A fitted model's guesses for possibly hypothetical materials (not first-principles results).

When Sc2MgO [R-3m] is calculated with ML-r2SCAN+rVV10, the bulk modulus K is 86 GPa. When intermetallic TiV3Ru4 [Pmmm] is calculated with ML-DFT (r2SCAN), the shear modulus μ is 103 GPa. When the point defect V(Se)^{0} in K2BeGeSe4 [I-4] (Se-rich) is calculated with ML-DFT (r2SCAN), the ΔEf is 1.88 eV. We ran ML-DFT (r2SCAN) on LiYbMo2O8 (lithium ytterbium molybdenum oxide) [P2/c] and found that its hole effective mass is 8.9 m₀. When the point defect In(Ho) in Ho3Ag3Pb16S28 (holmium silver lead sulfide) [Pna21] is calculated with ML-DD-RSH-CAM (remark: further charges may be stable; 4f levels left out), the E(+/0) - E_VBM is 0.20 eV. We ran ML-DFT (r2SCAN) on intermetallic Y3ScZn4 [R-3m] and found that its predicted band gap is 0.00 eV. When rhombohedral KNdS2(0001) with a cubic Sc3InN(110) overlayer is calculated with ML-r2SCAN+rVV10 with HSE06 band edges (remark: this method failed a lab check; 4f levels left out), the n-type Schottky barrier is 0.48 eV. When the Ru_Si–Si_Ru double antisite in Y2Ru3Si5 (yttrium ruthenium silicide) [Ibam] (charge: 0) is calculated with ML-DFT (r2SCAN), the ΔE for site exchange of a nearby atom pair is 2.27 eV. When MoSi2-type TaNi2(001) on monoclinic As2S3(010) is calculated with ML-r2SCAN+rVV10 (remark: this method failed a lab check), the interfacial work of separation is 2.44 J m⁻². We ran ML-r2SCAN+rVV10 on amorphous Al2O3-HfO2-SiO2 (molar ratio 77:15.9:7.1) (remark: a learned potential made the glass) and found that its Young's modulus is 158 GPa. We ran ML-r2SCAN+rVV10 with HSE06 band edges on Al(111) bonded to Sr-terminated SrHfO3(010) and found that its n-type Schottky barrier is 1.41 eV. When the (001) face of Ba4Ta2C9 (barium tantalum carbide) [C2/m] is calculated with ML-RPBE, the Ead of C using RPBE is 3.79 eV. When the point defect C(i) in dysprosium orthoniobate [I41/a] is calculated with an ML model of the study of a defect (r2SCAN, against HSE06's band edges) (remark: further charges may be stable), the defect formation energy at mid-gap under the most favorable growth conditions is 3.87 eV. We ran ML-DFT (r2SCAN) on intermetallic La31In2Ga7Fe7 [P-1] and found that its predicted band gap is 0.00 eV. We ran ML-r2SCAN+rVV10 with HSE06 band edges on rhombohedral BiI3(01-12) with a rock-salt ThSe(100) overlayer (remark: this method failed a lab check) and found that its n-type Schottky barrier is 0.12 eV. We ran ML-DFT (r2SCAN) on CuAl2 on ZnO(10-10) and found that its interfacial energy is -2.89 J m⁻². We ran ML-DFT (r2SCAN) on AlIr deposited on amorphous HfSiO4 (remark: a learned potential made the glass; this method failed a lab check) and found that its effective work function (EWF) is 4.32 eV. When amorphous SiO2-Al2O3-MgO (molar ratio 85.2:9.3:5.5) is calculated with ML-DFT (r2SCAN) (remark: a learned potential made the glass), the ΔEf is -2.94 eV atom⁻¹. When RuZn3 on GaN(10-10) is calculated with ML-DFT (r2SCAN), the interfacial energy is 1.57 J m⁻². When PdCoO2 on InGaP2(110) is calculated with ML-DFT (r2SCAN), the interfacial energy is -1.81 J m⁻². When rubidium ditungstate [C2/c] is calculated with ML-r2SCAN+U, the predicted band gap is 4.80 eV. When intermetallic Nb3CoIr4 [I4/mmm] is calculated with ML-DFT (r2SCAN), the bulk modulus K is 276 GPa. When amorphous SiO2-La2O3-Y2O3 (molar ratio 64.9:26.4:8.8) is calculated with ML-hybrid DFT (HSE06) (remark: a learned potential made the glass), the predicted E_gap (incl. tail states) is 5.72 eV. We ran ML-hybrid DFT (HSE06) on the point defect Fe(Zn) in zinc carbodiimide [I-42d] (remark: further charges may be stable) and found that its E(0/-) - E_VBM is 3.96 eV.